# A fitted model's guesses for real and hypothetical materials

HfZr2Zn2Ir2 [P-42m]
functional: ML-r²SCAN
average interband dielectric loss factor ε″ over the 800–2500 nm band: 29